Machine-learning estimates, not calculations

[estimated r²SCAN+rVV10] cubic V₃Si (100)/tetragonal MgF₂ (100) interface (remark: this method failed a lab check: work of separation): work of separation = 1 J/m^2
[estimated r²SCAN+rVV10] Pm-3m ErMg(110) on Fm-3m Cu(111): work of separation = 2.9 J/m^2
[estimated r²SCAN+rVV10] hexagonal BaAgP (0001)/rhombohedral CdCl₂ (0001) interface: work of separation = 0.4 J/m^2
[estimated r²SCAN+rVV10] Pm-3m ErMg(110) on Fm-3m Mg2Sn(111) (remark: this method failed a lab check: work of separation): work of separation = 1.4 J/m^2
[estimated r²SCAN+rVV10] rhombohedral LiRhO₂ (101̄4)/trigonal BaSb₂O₆ (112̄0) interface: work of separation = 2.1 J/m^2
[estimated r²SCAN+rVV10] Im-3m Na(111) on Fm-3m TaN(100): work of separation = 0.6 J/m^2
[estimated r²SCAN+rVV10] Im-3m Nb(110) on P63/mmc RhTe(10-11): work of separation = 3.4 J/m^2
[estimated r²SCAN+rVV10] P6/mmm TaB2(0001) on I4/mcm V5Si3(101): work of separation = 5 J/m^2
[estimated r²SCAN+rVV10] Li(110) on Si-ended CoSi(111) (FeSi structure) (remark: this method has passed no lab check, and failed one on pairs that react): work of separation = 2.6 J/m^2
[estimated r²SCAN+rVV10] F-43m ScNiSb(110) on Fm-3m RbH(110): work of separation = 1.4 J/m^2
[estimated r²SCAN+rVV10] Fm-3m ThSe(100) on P-3m1 CaMg2N2(0001) (remark: this method failed a lab check: work of separation): work of separation = 1 J/m^2
[estimated r²SCAN+rVV10] hexagonal YbSi₂ (101̄1)/trigonal SiO₂ (101̄0) interface (remark: this method failed a lab check: work of separation): work of separation = 2.4 J/m^2
[estimated r²SCAN+rVV10] cubic ZrB₁₂ (100)/cubic YRh₂ (100) interface: work of separation = 4.2 J/m^2
[estimated r²SCAN+rVV10] cubic TmIn₃ (100)/orthorhombic LiC (011) interface (remark: this method failed a lab check: work of separation): work of separation = 0.9 J/m^2
[estimated r²SCAN+rVV10] hexagonal Mg (101̄1)/orthorhombic BaPd (111) interface: work of separation = 1.5 J/m^2
[estimated r²SCAN+rVV10] P63/mmc Re(10-11) on P63/mmc MnTe(10-10) (remark: this method failed a lab check: work of separation): work of separation = 2.1 J/m^2